Task: estimate the ML-DFT (r2SCAN) result for KSb2Se4 (P-1).
Answer: isotopically pure average lattice thermal conductivity at 300 K (r2SCAN, BTE) 0.58 W/mK

Task: estimate the ML-r2SCAN+U result for O7TiW2 (Pc) (at 300 kelvin).
Answer: isotopically pure lattice thermal conductivity 8.3 W/mK